Calculated results with some random noise added

At the approximate HSE level, an oxygen vacancy defect complexed with substitutional yttrium on the hafnium site in o-hafnia [Pca21, No. 29] shows a binding energy (positive if they attract) (between neutral defects) of 4.19 eV.
At the approximate HSE level, substitutional iron on the gallium site complexed with substitutional fluorine on the oxygen site in β-gallium(III) oxide [C2/m, No. 12] shows a binding energy (positive if they attract) (F_O(+1) + Fe_Ga(-1) → F_O–Fe_Ga(0)) of 0.54 eV.